Estimates for ideal, clean interfaces

estimated r2SCAN+rVV10 predicts that P4/nmm Ta2Se(001) on Pm-3n V3Sn(100) has a work of interfacial separation of 1.66 J/m2.
estimated r2SCAN+rVV10 predicts that KCl (100) with an In₄Se₃ (010) overlayer has a work of interfacial separation of 0.14 J/m2.
estimated r2SCAN+rVV10 predicts that cubic ZnS (100) with a Hf (0001) overlayer (remark: this method failed a lab check: work of separation) has a work of interfacial separation of 2.66 J/m2.
estimated r2SCAN+rVV10 gives RbSmSe₂ (101̄4) with a Ti₂O (101̄0) overlayer (remark: this method failed a lab check: work of separation) a work of interfacial separation of 1.9 J/m2.
estimated r2SCAN+rVV10 gives C2/m Nb2Se(100) on Fd-3m Si(111) (remark: this method failed a lab check: work of separation) a work of interfacial separation of 2.03 J/m2.
estimated r2SCAN+rVV10 predicts that Y₂C₃ (110) with a Nb₅Se₄ (110) overlayer has a work of interfacial separation of 1.76 J/m2.
estimated r2SCAN+rVV10 gives cubic ZnS (111)B with a Nb₃Au (111) overlayer (remark: this method failed a lab check: work of separation) a work of interfacial separation of 2.38 J/m2.
estimated r2SCAN+rVV10 predicts that Pnma HfSi(210) on I-42d CuBS2(101) (remark: this method failed a lab check: work of separation) has a work of interfacial separation of 1.91 J/m2.
estimated r2SCAN+rVV10 predicts that R3m NiS(02-21) on Fm-3m Pb(100) has a work of interfacial separation of 1.06 J/m2.
estimated r2SCAN+rVV10 gives Pt (111) with an AuSn (101̄0) overlayer a work of interfacial separation of 2.63 J/m2.
estimated r2SCAN+rVV10 gives I-4 Ni3P(100) on P-6m2 WC(10-10) a work of interfacial separation of 3.48 J/m2.
estimated r2SCAN+rVV10 gives FePt (100) with a FeCo (110) overlayer a work of interfacial separation of 4.44 J/m2.
estimated r2SCAN+rVV10 gives NaMgF₃ (010) with a bcc W (111) overlayer (remark: this method failed a lab check: work of separation) a work of interfacial separation of 0.96 J/m2.
estimated r2SCAN+rVV10 gives a V (110) coating on MgTiO₃ (0001) (ilmenite structure) (remark: this method failed a lab check: a work of adhesion's change between two substrates) a work of separation (WoS) of 2.13 J/m2.
estimated r2SCAN+rVV10 predicts that CaP (101̄0) with a Ta (110) overlayer (remark: this method failed a lab check: work of separation) has a work of interfacial separation of 2.82 J/m2.
estimated r2SCAN+rVV10 gives SrTiO₃ (100) with a PbClF (001) overlayer a work of interfacial separation of 0.65 J/m2.